Machine-learning estimates (not calculations).

Calculations on Ga<sub>3</sub>FeZr<sub>3</sub> [C2/m] with ML-r2SCAN meta-GGA yield a solar absorptance α<sub>s</sub> (opaque) of 47.0 %. With ML-r2SCAN meta-GGA, we obtain for Pt<sub>7</sub>NiZn<sub>9</sub>Mg<sub>6</sub> [C2/m] a solar absorptance α<sub>s</sub> (opaque) of 28.8 %. With ML-r2SCAN meta-GGA, we obtain for ZnZr<sub>3</sub> [Pmma] a solar absorptance α<sub>s</sub> (opaque) of 38.2 %. Calculations on Pd<sub>2</sub>Ta<sub>2</sub>SiP [P-6m2] with ML-r2SCAN meta-GGA yield a solar absorptance α<sub>s</sub> (opaque) of 46.3 %. Calculations on Rh<sub>4</sub>AlHf<sub>3</sub>Ca<sub>3</sub> [I-43m] with ML-r2SCAN meta-GGA yield a solar absorptance α<sub>s</sub> (opaque) of 46.9 %. Calculations on GaCuIrMn [R3] with ML-r2SCAN meta-GGA yield a solar absorptance α<sub>s</sub> (opaque) of 43.2 %. With ML-r2SCAN meta-GGA, we obtain for Au<sub>5</sub>Pd<sub>2</sub>Sn<sub>5</sub>Cu<sub>3</sub>In<sub>3</sub> [P4/nmm] a solar absorptance α<sub>s</sub> (opaque) of 23.7 %. Calculations on LaRh3Ga2 [Cmmm] with ML-r2SCAN meta-GGA yield a solar absorptance α<sub>s</sub> (opaque) of 40.7 %. With ML-r2SCAN meta-GGA, we obtain for Tb<sub>4</sub>Hf [I4/m] a solar absorptance α<sub>s</sub> (opaque) of 41.2 %. Calculations on Pt<sub>4</sub>Zn<sub>3</sub>Ru<sub>2</sub> [C2/m] with ML-r2SCAN meta-GGA yield a solar absorptance α<sub>s</sub> (opaque) of 33.0 %. With ML-r2SCAN meta-GGA, we obtain for Zn<sub>13</sub>Pd [Fm-3c] a solar absorptance α<sub>s</sub> (opaque) of 27.7 %. With ML-r2SCAN meta-GGA, we obtain for Ti<sub>21</sub>Ge<sub>11</sub> [Amm2] a solar absorptance α<sub>s</sub> (opaque) of 45.6 %. Calculations on BaLi<sub>2</sub>Ge [Cmcm] with ML-r2SCAN meta-GGA yield a solar absorptance α<sub>s</sub> (opaque) of 58.1 %. Calculations on PbRh<sub>7</sub>Pd<sub>8</sub>Hf [Fm-3m] with ML-r2SCAN meta-GGA yield a solar absorptance α<sub>s</sub> (opaque) of 28.3 %. With ML-r2SCAN meta-GGA, we obtain for ZrLa<sub>5</sub>As<sub>6</sub> [C2/m] a solar absorptance α<sub>s</sub> (opaque) of 63.7 %. With ML-r2SCAN meta-GGA, we obtain for Ca2AgAu4Ga3 [P-4m2] a solar absorptance α<sub>s</sub> (opaque) of 25.6 %. Calculations on Zn<sub>7</sub>V<sub>4</sub>Zr<sub>3</sub> [C2/m] with ML-r2SCAN meta-GGA yield a solar absorptance α<sub>s</sub> (opaque) of 41.3 %. Calculations on GdCo<sub>4</sub>Cu<sub>11</sub>SiNi [P6/mmm] with ML-r2SCAN meta-GGA yield a solar absorptance α<sub>s</sub> (opaque) of 35.0 %. With ML-r2SCAN meta-GGA, we obtain for AlCdCu<sub>2</sub> [F-43m] a solar absorptance α<sub>s</sub> (opaque) of 30.3 %. Calculations on PtRh<sub>5</sub> [Cmce] with ML-r2SCAN meta-GGA yield a solar absorptance α<sub>s</sub> (opaque) of 16.3 %. With ML-r2SCAN meta-GGA, we obtain for Rh<sub>4</sub>Co<sub>6</sub>In<sub>3</sub>Zn<sub>3</sub> [Pm] a solar absorptance α<sub>s</sub> (opaque) of 37.9 %. Calculations on PdLa<sub>2</sub>P<sub>2</sub> [C2/m] with ML-r2SCAN meta-GGA yield a solar absorptance α<sub>s</sub> (opaque) of 59.4 %. With ML-r2SCAN meta-GGA, we obtain for Ga<sub>5</sub>RuSc<sub>6</sub> [Cmmm] a solar absorptance α<sub>s</sub> (opaque) of 43.4 %. Calculations on CuCoGa<sub>14</sub>La<sub>4</sub> [Pmc2<sub>1</sub>] with ML-r2SCAN meta-GGA yield a solar absorptance α<sub>s</sub> (opaque) of 37.2 %.